Throughout this document, values are a machine-learned model's estimates of what the named functional would produce, not calculations or measurements. Some random noise has been added.

In estimated r2SCAN, the best-site segregation energy (interface minus semiconductor interior) associated with substitutional Ge at the interface between Sc2Pt (relaxed from COD 2106085) and Si(111) (remark: an idealized interface) is -0.09 eV.
We consider a single H atom replacing Sb next to interstitial W in zinc-blende GaSb, for which the estimated HSE06 pair binding energy (energy of the isolated neutral defects minus that of the neutral pair) is 2.09 eV.
For Ru(0001) on rock salt-type MgO(001) with B at a dose of 8.0e14 cm^-2 where the two meet (remark: not checked against measurements), estimated r2SCAN gives the work of adhesion (energy per area to part the interface into relaxed surfaces, leaving the impurity where the energy is lower) as 1.6 J/m².
For one Sb atom in place of a host Ge atom at the plane of contact between Zr (hcp) and Ge(001) (remark: an idealized interface), we find the estimated r2SCAN interfacial dopant segregation energy to be -1.4 eV.
The dopant segregation energy (positive if the dopant prefers the semiconductor interior to every interface site) for the Y2Au/SiGe(001) interface with one Sc atom in an interstitial position (remark: an idealized interface), according to estimated r2SCAN, is -1.77 eV.
